Source of all values: a machine-learned model estimating the named method's output, not calculations or measurements. Some random noise has been added.

Question: For a layer of magnesium(0001) on a substrate of FeB-structured titanium monoboride (210) with C at an areal density of 6.4 nm^-2 sandwiched between them (remark: this method has passed no lab check, and failed one on pairs that react), what is the film-substrate work of separation (including relaxation, with the impurity remaining on the surface where it is more stable) in estimated r²SCAN+rVV10? Answer: 2.2 J/m^2.
Result for CrB-structured tantalum monoboride (111) covered first with 0.42 ML of F and then with aluminum(111) (remark: this method has passed no lab check, and failed one on pairs that react), estimated r²SCAN+rVV10 level, relaxed work of separation (cost per unit area of detaching the film, with the impurity on the more favourable face): 2.0 J/m^2.
Applied to TiSi-terminated Mn5Si3-structured pentatitanium trisilicide (0001) coated with copper(111), with S impurities at 4.2e14 cm⁻² at the boundary (remark: this method has passed no lab check, and failed one on pairs that react), estimated r²SCAN+rVV10 gives the separation energy per unit area (after relaxation, impurity kept on the side that minimizes the energy) as 1.7 J/m^2.
Question: For the interface between palladium(111) and ζ-Fe2N-structured dimolybdenum carbide (101) containing a sheet density of 2.4e14 F atoms per cm² (remark: this method has passed no lab check, and failed one on pairs that react), what is the film-substrate work of separation (including relaxation, with the impurity remaining on the surface where it is more stable) in estimated r²SCAN+rVV10? Answer: 2.7 J/m^2.
The table lists the estimated r²SCAN+rVV10 film-substrate work of separation (including relaxation, with the impurity remaining on the surface where it is more stable) for copper(111) in contact with zircon-structured hafnium silicate (101) across an interface containing Cl at an areal density of 11.4 nm^-2 (remark: this method failed a lab check: a work of adhesion's change between two substrates) as 0.7 J/m^2.
Estimated film-substrate work of separation (including relaxation, with the impurity remaining on the surface where it is more stable) for the interface between gold(001) and rhombohedral MoB2-structured molybdenum diboride (101̄4) containing 0.56 ML of F (remark: not checked against measurements) (estimated r²SCAN): 0.4 J/m^2.
Q: What is the estimated r²SCAN relaxed adhesion energy (work per area to split the interface, minimized over which surface keeps the impurity) for the vanadium(110)/V-terminated 211 MAX-structured vanadium aluminum carbide (0001) interface with B at an areal density of 6.1 nm^-2 (remark: not checked against measurements)? A: 5.67 J/m^2.
The short answer is that the estimated r²SCAN separation energy per unit area (after relaxation, impurity kept on the side that minimizes the energy) for molybdenum(110) on TaN-terminated ε-Fe2N-structured ditantalum nitride (101̄1) with 4.9 atoms of N per square nanometre trapped beneath the film (remark: not checked against measurements) is 2.8 J/m^2.
For reference, the estimated r²SCAN film-substrate work of separation (including relaxation, with the impurity remaining on the surface where it is more stable) for copper(001) bonded to zirconia(1̄11) (baddeleyite type) with P at 3.4 atoms per nm² in between (remark: not checked against measurements) is 0.4 J/m^2.
Our estimated r²SCAN estimate of the relaxed separation energy per unit area for nickel(001) in contact with Pd-terminated delafossite-structured PdCoO₂(0001) across an interface containing 2.1 H atoms per square nanometre (remark: not checked against measurements) is 4.1 J/m^2.
Note on an overlayer of nickel(001) on lithium niobate-structured lithium tantalate (112̄0) with 11.1 atoms of S per square nanometre at the buried interface (remark: not checked against measurements): relaxed separation work (lower of the values for leaving the impurity on the film or on the substrate) with estimated r²SCAN is 0.0 J/m^2.
Evaluating the interfacial work of separation for bismuth(0001) in contact with Sc-terminated aluminium diboride-structured scandium diboride (0001) across an interface containing N at a dose of 1.3e15 cm^-2 (remark: not checked against measurements) with estimated r²SCAN gives about 0.3 J/m^2.
With the estimated r²SCAN functional, the relaxed work of separation (cost per unit area of detaching the film, with the impurity on the more favourable face) for the iridium(111)/rock salt-structured potassium chloride (001) junction incorporating 1.2e15 atoms/cm² of Cl (remark: not checked against measurements) works out to 0.0 J/m^2.
Estimated r²SCAN+rVV10 predicts the impurity-modified work of separation for the iridium(001)-on-gallium oxide (100) (β-gallia type) interface carrying Ti at a coverage of 2/3 ML (remark: this method failed a lab check: a work of adhesion's change between two substrates) to be about 2.59 J/m^2.
In the estimated r²SCAN+rVV10 description of niobium(110) deposited over an amount of S equivalent to 0.17 ML on TiAl-terminated antiperovskite-structured Ti₃AlN(111) (remark: this method has passed no lab check, and failed one on pairs that react), the relaxed work of adhesion is 3.3 J/m^2.
Within estimated r²SCAN, the relaxed separation energy per unit area for a film of iridium(001) on zirconia(1̄11) (baddeleyite type) with 4.5e14 Al atoms per square centimetre at the interface (remark: not checked against measurements) comes to about 1.2 J/m^2.
The table lists the estimated r²SCAN+rVV10 interfacial work of separation (both surfaces relaxed, impurity retained by the one that binds it more strongly) for B-type pentoxide-structured tantalum pentoxide (110) covered first with 8.2 atoms of P per square nanometre and then with iridium(111) (remark: this method failed a lab check: a work of adhesion's change between two substrates) as 0.5 J/m^2.
For a layer of lead(001) on a substrate of X2 oxyorthosilicate-structured yttrium orthosilicate (001) with F at a coverage of 1/2 ML sandwiched between them (remark: this method failed a lab check: a work of adhesion's change between two substrates), the work of separation after relaxation expected from estimated r²SCAN+rVV10 is 1.2 J/m^2.
